Surrogate-model predictions

{"formula": "V₃Si (111) (Pm3̄n) grown on Li (111) (Im3̄m)", "xc": "estimated r2SCAN+rVV10", "separation work [J/m²]": 2.09}
{"formula": "V₂AlC (0001) (P6₃/mmc) grown on LaPd₃ (111) (Pm3̄m)", "xc": "estimated r2SCAN+rVV10", "separation work [J/m²]": 3.65}
{"formula": "WN (101̄2) (P6̄m2) grown on GaP (110) (F4̄3m)", "xc": "estimated r2SCAN+rVV10", "remark": "this method failed a lab check: work of separation", "separation work [J/m²]": 2.51}
{"formula": "Ca₂Sn (001) (Pnma) grown on Si (100) (Fd3̄m)", "xc": "estimated r2SCAN+rVV10", "separation work [J/m²]": 1.79}
{"formula": "Nb₂C (201) (Pnma) grown on MgO (100) (Fm3̄m)", "xc": "estimated r2SCAN+rVV10", "remark": "this method failed a lab check: work of separation", "separation work [J/m²]": 1.68}
{"formula": "Ru₂Si (001) (Pnma) grown on LaCuO₃ (011̄2) (R3̄c)", "xc": "estimated r2SCAN+rVV10", "separation work [J/m²]": 4.05}
{"formula": "Pm-3m HfRu(100) on P63/mcm Sc5Si3(0001)", "xc": "estimated r2SCAN+rVV10", "separation work [J/m²]": 3.98}
{"formula": "GeSe (100) (Pnma) grown on WO₃ (001) (P4/nmm)", "xc": "estimated r2SCAN+rVV10", "separation work [J/m²]": 0.26}
{"formula": "HfS₃ (001) (P2₁/m) grown on GdNbO₄ (010) (C2/c)", "xc": "estimated r2SCAN+rVV10", "separation work [J/m²]": 0.25}
{"formula": "CoAl (110) on top of PbO (001)", "xc": "estimated r2SCAN+rVV10", "remark": "this method failed a lab check: a work of adhesion's change between two substrates", "ideal work of separation (W_sep) [J/m²]": 0.75}
{"formula": "Cmcm CaAg(001) on P3121 IrGe4(10-11)", "xc": "estimated r2SCAN+rVV10", "separation work [J/m²]": 1.85}
{"formula": "Y₂BiO₂ (103) (I4/mmm) grown on BeTe (110) (F4̄3m)", "xc": "estimated r2SCAN+rVV10", "remark": "this method failed a lab check: work of separation", "separation work [J/m²]": 0.7}
{"formula": "I-42m Ag2BaGeS4(110) on Cmcm NaAlF4(010)", "xc": "estimated r2SCAN+rVV10", "separation work [J/m²]": 0.27}
{"formula": "Pm-3n Nb3Ge(100) on I4/mmm Y2BiO2(001)", "xc": "estimated r2SCAN+rVV10", "separation work [J/m²]": 2.71}
{"formula": "AuSn₄ (010) (Ccce) grown on PdTe (101̄1) (P6₃/mmc)", "xc": "estimated r2SCAN+rVV10", "separation work [J/m²]": 1.2}
{"formula": "ZnAl₂S₄ (110) (Fd3̄m) grown on BaSrTi₂O₆ (100) (I4mm) [perovskite (110)]", "xc": "estimated r2SCAN+rVV10", "separation work [J/m²]": 0.68}
{"formula": "Ce (001) on top of BaO-terminated BaSnO₃ (001)", "xc": "estimated r2SCAN+rVV10", "remark": "this method failed a lab check: a work of adhesion's change between two substrates", "ideal work of separation (W_sep) [J/m²]": 1.2}
{"formula": "NiSi₂ (111) (Fm3̄m) grown on ZrTe (112̄0) (P6̄m2)", "xc": "estimated r2SCAN+rVV10", "separation work [J/m²]": 1.91}
{"formula": "Nb₃Pt (100) (Pm3̄n) grown on TaN (101̄0) (P6̄m2)", "xc": "estimated r2SCAN+rVV10", "separation work [J/m²]": 3.19}
{"formula": "YGe₃ (010) (Cmcm) grown on CaF₂ (110) (Fm3̄m)", "xc": "estimated r2SCAN+rVV10", "remark": "this method failed a lab check: work of separation", "separation work [J/m²]": 1.25}
{"formula": "Ti₂N (210) (P4₂/mnm) grown on Na (110) (Im3̄m)", "xc": "estimated r2SCAN+rVV10", "separation work [J/m²]": 1.08}
{"formula": "I41/amd MoB(001) on P63mc PbI2(0001)", "xc": "estimated r2SCAN+rVV10", "remark": "this method failed a lab check: work of separation", "separation work [J/m²]": 0.53}
{"formula": "SnF₃ (110) (Fm3̄m) grown on RbTbSe₂ (101̄4) (R3̄m)", "xc": "estimated r2SCAN+rVV10", "separation work [J/m²]": 0.58}
{"formula": "P63/mcm Ti5Si3(10-11) on Fm-3m Ir(110)", "xc": "estimated r2SCAN+rVV10", "separation work [J/m²]": 5.91}